{"compound": "Sb (0001)/KBr (001) interface", "method": "ML-r2SCAN+rVV10 with HSE06 band edges", "electron barrier [eV]": 3.12}
{"compound": "Fm-3m Au(100) on P3121 GeO2(10-11)", "method": "ML-r2SCAN+rVV10 with HSE06 band edges", "remark": "this method failed a lab check", "electron barrier [eV]": 2.05}
{"compound": "orthorhombic ordered C₅Cl₂Br₂N", "space_group": "Cmmm, #65", "method": "ML-r2SCAN+rVV10", "hole mass [m_e]": 3.00}
{"compound": "cubic Ni₃As₂O₈", "space_group": "P4₃32, #212", "method": "ML-r2SCAN+U", "formation energy [eV/atom]": -1.39}
{"compound": "orthorhombic CrCu₂O₃", "space_group": "Cmmm, #65", "method": "ML-DFT (r2SCAN)", "mean linear thermal expansion at 300 K [ppm/K]": 5.4}
{"compound": "Cd2FeGaAl2O8", "space_group": "C2221", "method": "ML-r2SCAN+U", "formation energy [eV/atom]": -2.27}
{"compound": "Ru (0001)/Re-terminated ReB₂ (0001) interface", "method": "ML-r2SCAN+rVV10", "remark": "this method failed a lab check", "work of separation [J/m²]": 5.75}
{"compound": "triclinic YAg₂GaS₄", "space_group": "P1, #1", "system": "interstitial Ga diffusion, ion charge: 1, path: the easiest", "method": "ML-HSE06 on a learned potential's paths", "migration barrier [eV]": 0.63}
{"compound": "triclinic YSc₂Ag₄BiS₈", "space_group": "P1̄, #2", "method": "ML-hybrid DFT (HSE06)", "predicted band gap [eV]": 2.11}
{"compound": "β-Ga₁.₅In₀.₅O₃/β-Ga₁.₂₅Al₀.₇₅O₃, strained to β-Ga₂O₃ (010)", "method": "an ML model of a dielectric-dependent hybrid with spin–orbit coupling", "remark": "this method failed a lab check", "hole barrier from the first layer into the second [eV]": 0.01}
{"compound": "orthorhombic BaCuV₂O₇", "space_group": "Pnma, #62", "method": "ML-DFT (r2SCAN)", "bulk modulus [GPa]": 65}
{"compound": "non-crystalline GaTeS (atomic ratio Ga:Te:S = 11:41:48)", "method": "ML-r2SCAN with HSE06's shift", "remark": "a learned potential made the glass; this method failed a lab check", "predicted Tauc gap [eV]": 0.70}
{"compound": "trigonal SrPtTaO₆", "space_group": "P312, #149", "method": "ML-DFT (r2SCAN)", "plasma frequency [eV]": 0.77}
{"compound": "tetragonal MoPd₁₂In₃", "space_group": "P4/mmm, #123", "method": "ML-DFT (r2SCAN)", "predicted band gap [eV]": 0.00}
{"compound": "non-crystalline Si₂₂.₈Al₁₄O₅₇N₆.₃", "method": "an ML model of a learned potential", "density [g/cm³]": 2.50}
{"compound": "non-crystalline Ge₂₄.₃Sc₁₀.₉O₆₄.₉", "method": "ML-r2SCAN with HSE06's shift", "remark": "a learned potential made the glass; this method failed a lab check", "predicted Tauc gap [eV]": 4.78}
{"compound": "RbSiSnPd2", "space_group": "I4/mmm", "method": "ML-DFT (r2SCAN)", "bulk modulus [GPa]": 35.5}
{"compound": "hexagonal palladium monoselenide (PdSe)", "space_group": "P6₃/mmc, #194", "method": "ML-r2SCAN, quasi-harmonic to first order", "mean linear thermal expansion at 300 K by r2SCAN [10⁻⁶/K]": 13.5}
{"compound": "non-crystalline LaPbS (atomic ratio La:Pb:S = 46:43:11)", "method": "ML-r2SCAN+rVV10", "remark": "a learned potential made the glass", "Young's modulus [GPa]": 42.4}
{"compound": "Mo (110) (Im3̄m)/Ca₂Sn (100) (Pnma)", "method": "ML-r2SCAN+rVV10 with HSE06 band edges", "remark": "this method failed a lab check", "electron barrier [eV]": 0.07}
{"compound": "hexagonal Ca₃PtW₆N₁₀", "space_group": "P6₃/mmc, #194", "method": "ML-DFT (r2SCAN)", "resistivity at 300 K [μΩ cm]": 56}
{"compound": "La₂Ni₃/Si (111) interface", "method": "ML-DFT (r2SCAN)", "interface energy [J/m²]": -1.38}
{"compound": "tetragonal Na₂TaAsO₄", "space_group": "P4̄, #81", "method": "ML-DFT (r2SCAN)", "shear modulus [GPa]": 30.7}
{"compound": "Fe (110)/MoC (101̄1) interface", "method": "ML-r2SCAN+rVV10", "remark": "this method failed a lab check", "work of separation [J/m²]": 4.17}